Machine-learning estimates, not calculations

Si2N2O (Cmc21), Na on Si's site next to S on O's site
functional: estimated HSE06
remark: shallow levels aren't counted
triple donor level (3+/2+) above E_v: 0.89 eV

rutile germanium dioxide, Ge-site Li complexed with an interstitial Li atom (Li_Ge–Li_i)
functional: ML-predicted HSE06
remark: shallow levels aren't counted
double donor level (2+/+) above E_v: 0.1 eV